# A fitted model's guesses for real and hypothetical materials (not simulated directly)

ML-r2SCAN+rVV10 run on monoclinic K1 S3 Tl2 Y1 (space group P2_1/m) finished: estimated band gap = 1.6 eV
ML-r²SCAN run on Co(P) alloy at 500 K finished: free energy of segregation to grain boundaries = -0.9 eV
ML-r2SCAN+rVV10 with HSE06 band edges run on Im-3m W(100) on Fm-3m Rb2Te(111), fit 2 (remark: this method failed a lab check) finished: electron barrier = 0.0 eV
ML-r²SCAN run on tetragonal N3 Na1 Ti2 (space group I4/mmm), (101) surface finished: ionization energy = 4.1 eV
ML-r²SCAN run on ZrCr2 on a gallium antimonide (100) substrate finished: interface energy = 0.2 J/m²
ML-r2SCAN+rVV10 with HSE06 band edges run on Cu3Au(111) on SiO2(111) (α-cristobalite structure) finished: electron barrier = 4.9 eV
ML-r2SCAN+rVV10 run on trigonal Mg2 Sb2 Sr1 (space group P-3m1), (10-11) surface, from the bulk band edges finished: ionization energy = 3.9 eV
ML-r2SCAN+rVV10 run on P4_2/mnm tin dioxide (100) on a P-3m1 ThCu2P2 (0001) substrate (remark: this method failed a lab check) finished: work of separation = 0.7 J/m²
ML-r²SCAN run on triclinic Pb15 S48 W1 (space group P1), temperature: 300 finished: mean lattice thermal conductivity with one isotope of each element at 300 K by the Boltzmann equation in r2SCAN = 0.4 W/(m K)
ML-r2SCAN+rVV10 run on BeS (space group Fm-3m) finished: estimated band gap = 1.6 eV
ML-r²SCAN run on triclinic C13H12MnN8 (space group P-1) finished: static dielectric constant = 4.2
ML-r²SCAN run on amorphous SiO2/HfO2 interface modified by an oxide layer of 50 at.% Nb and 50 at.% Th on a cation basis (remark: a learned potential made the glass; this method failed a lab check; the HfO2 is largely crystalline) finished: threshold shift = -0.22 V